{"formula": "ordered Mg3.5Zn0.5Pd", "sg": "P3m1, #156", "case": "(11-20) surface", "xc": "ML-DFT (r2SCAN)", "E_surf [J/m²]": 0.92}
{"formula": "CHfTeZr", "sg": "P63mc, #186", "case": "(10-10) surface", "xc": "ML-DFT (LDA)", "E_surf [J/m²]": 1.57}